Task: estimate the ML model of the study of adsorption in HSE06+D4 (starting from r2SCAN's structures) result for a monoclinic Sc₅GdN₄(100) slab (C2/m, monoclinic).
Answer: HSE06+D4 adsorption energy of oxygen -3.80 eV

Task: estimate the ML-RPBE result for a monoclinic FeZnVF₇(100) slab (P2₁/c, monoclinic).
Answer: energy of hydrogen adsorption with the revised Perdew–Burke–Ernzerhof (RPBE) functional 0.19 eV

Q: What does ML-RPBE give for a triclinic Pu₂MoOs₄(1-11) slab (P1, triclinic)?
A: The energy of hydrogen adsorption with the revised Perdew–Burke–Ernzerhof (RPBE) functional is -0.72 eV.

Task: estimate the ML-RPBE result for an orthorhombic SrSc₂Ta₈B₂P₈(110) slab (Cmmm, orthorhombic).
Answer: energy of oxygen adsorption with the revised Perdew–Burke–Ernzerhof (RPBE) functional -1.61 eV

Q: What does ML-RPBE give for the (10-10) surface of Pd5Ru19Sb12 (P-62m)?
A: The energy of hydrogen adsorption with the revised Perdew–Burke–Ernzerhof (RPBE) functional is -0.58 eV.

Task: estimate the ML model of the study of adsorption in HSE06 (starting from r2SCAN's structures) result for an orthorhombic TiWSi₂(110) slab (Cmcm, orthorhombic).
Answer: adsorption energy E_ads of H at the HSE06 level -0.48 eV

Task: estimate the ML model of the study of adsorption in HSE06 (starting from r2SCAN+rVV10's structures) result for a tetragonal Hf₃Ge(110) slab (I-4, tetragonal).
Answer: adsorption energy E_ads of O at the HSE06 level -3.02 eV

Task: estimate the ML-RPBE result for a monoclinic Cu₅Ge(001) slab (C2/m, monoclinic).
Answer: energy of nitrogen adsorption with the revised Perdew–Burke–Ernzerhof (RPBE) functional 1.57 eV

Q: What does an ML model of the study of adsorption in HSE06+D4 (starting from r2SCAN's structures) give for the (111) surface of BaCu2F8 (C2)?
A: The HSE06+D4 adsorption energy of oxygen is 3.67 eV.

Task: estimate the ML-DFT (r2SCAN) result for a triclinic Sc₇Co₄Ga(1-10) slab (P-1, triclinic).
Answer: CO adsorption energy (r2SCAN) -2.88 eV

Task: estimate the ML-DFT (r2SCAN) result for a tetragonal U₂AgCo₉(113) slab (P4/mmm, tetragonal).
Answer: meta-GGA (r2SCAN) adsorption energy for *F -1.67 eV

Q: What does an ML model of the study of adsorption in HSE06+D4 (starting from r2SCAN+rVV10's structures) give for the (0001) surface of InSnTe (R-3m)?
A: The HSE06+D4 adsorption energy of hydrogen is 1.61 eV.